Task: estimate the ML-HSE06 result for MgWO₄ (P2/c, No. 13).
Answer: static dielectric constant κ 13.0

Task: estimate the ML-r2SCAN result for PbSbO₂I (Cmcm, No. 63).
Answer: static dielectric constant κ 31.3

Q: What does ML-r²SCAN+U and HSE06 give for Ac₂CoRuO₆ (P2₁/c, No. 14)?
A: The static dielectric constant κ is 21.2.

Q: What does ML-r²SCAN and HSE06 give for BiGeRuO₆ (P312, No. 149)?
A: The static dielectric constant κ is 33.5.

Task: estimate the ML-r²SCAN+U and HSE06 result for TbSbO4 (I4122).
Answer: static dielectric constant κ 10.6

Task: estimate the ML-B3LYP result for Na3MgNiO14 (P21).
Answer: static dielectric constant κ 6.23

Q: What does ML-r2SCAN give for K₃As (P6₃/mmc, No. 194)?
A: The static dielectric constant κ is 12.3.

Q: What does ML-r2SCAN give for Ti2PoO6 (Fmmm)?
A: The static dielectric constant κ is 141.

Task: estimate the ML-r2SCAN result for C19H13ClO (Pc).
Answer: static dielectric constant κ 3.96

Q: What does ML-HSE06+D3 give for Y₂CoTe₃IrS₃ (P2₁, No. 4)?
A: The static dielectric constant κ is 20.4.

Task: estimate the ML-r2SCAN result for Mg2Hf(TiN2)N2 (P-3m1).
Answer: static dielectric constant κ 117

Q: What does ML-r²SCAN+U and HSE06 give for LaLuFeMoO₈ (Cmcm, No. 63)?
A: The static dielectric constant κ is 24.3.